Surrogate-model predictions

{"formula": "Pnma Sb2S3(101) on F-43m SiC(110)", "xc": "surrogate r2SCAN+rVV10", "work of separation (WoS) [J/m2]": 0.9}
{"formula": "Pm-3m HoMg(110) on Pnnm Ti2Se(010)", "xc": "surrogate r2SCAN+rVV10", "work of separation (WoS) [J/m2]": 2.4}
{"formula": "bcc Nb(110) on top of cubic HoTl(100)", "xc": "surrogate r2SCAN+rVV10", "work of separation (WoS) [J/m2]": 3.1}
{"formula": "I4/mcm Nb5Ge3(211) on Cmcm CaAg(010)", "xc": "surrogate r2SCAN+rVV10", "work of separation (WoS) [J/m2]": 1.8}